Crystal, Space group, Case, Method, Remark, Result
La5Al5In6Si5Sn4, P3m1, -, ML-r2SCAN, -, predicted electronic band gap 0.0 eV
Na5Zr5Nb3O20, P-3m1, -, ML-r2SCAN, -, shear modulus G 58 GPa
Rb2VO4, C2/m, -, ML-r2SCAN, -, formation energy per atom -2.2 eV/atom
Ga24ZrSi5O48, P2/m, -, ML-r2SCANh, -, predicted electronic band gap 4.3 eV
interface of InxAl1−xP (x = 0.6875) with InxGa1−xAs (x = 0.0625) (substrate: GaAs(001)), -, -, ML-HSE06 + SOC, this method failed a lab check, conduction-band edge of In0.0625Ga0.9375As above that of In0.6875Al0.3125P -0.4 eV
non-crystalline Ga9Sb35Se19S37 (at.%), -, -, ML-r2SCAN with HSE06's shift, a learned potential made the glass; this method failed a lab check, predicted Tauc optical gap 1.4 eV
Sr2BiInS5, Cmc2_1, -, ML-r2SCAN+rVV10, -, static εr 24
Be2Sn3RhO8, Fd-3m, -, ML-LDA, -, predicted electronic band gap 0.0 eV
YSi2 (10-11) (P6/mmm) on K3Sb (10-10) (P6_3/mmc), -, -, ML-r2SCAN+rVV10, this method failed a lab check, ideal work of separation 0.5 J/m²
Ca3Ga2N4, C2/c, "C dopant on a N site, Δμ at the growth limit of lowest defect ΔHf", ML-r2SCAN with HSE06 band edges, further charges may be stable, defect formation energy E^f for a mid-gap Fermi level 2.5 eV
CsGaCl4 (100) surface, Pnma, -, ML-r2SCAN, -, surface energy per unit area 0.1 J/m²
Al0.8125Ga0.1875Sb/GaAs0.125Sb0.875 on GaAs(001), -, -, ML-HSE06 + SOC, this method failed a lab check, conduction-band edge of GaAs0.125Sb0.875 above that of Al0.8125Ga0.1875Sb 0.2 eV
CaV2As2, I4/mmm, -, ML-r2SCAN, -, intrinsic resistivity at 300 K 45 μΩ-cm
Sr2Bi2O2Te3, C2/m, -, ML-HSE06, -, ε_inf 11
La2RhZr8, P4/mmm, -, ML-r2SCAN, -, incompressibility 75 GPa
CaTiSiO5 (100) (P2_1/c) on GeSb2Te4 (0001) (R-3m), -, -, ML-r2SCAN+rVV10, this method failed a lab check, ideal work of separation 0.3 J/m²